Estimated by a model fitted to DFT

Q: What does estimated DFT-HSE06 give for the beryllium–lutetium complex (Be_i–Lu_Ga) in β-gallium oxide (space group C2/m)?
A: The binding energy of the complex (energy released on pairing) for neutral defects is 0.24 eV.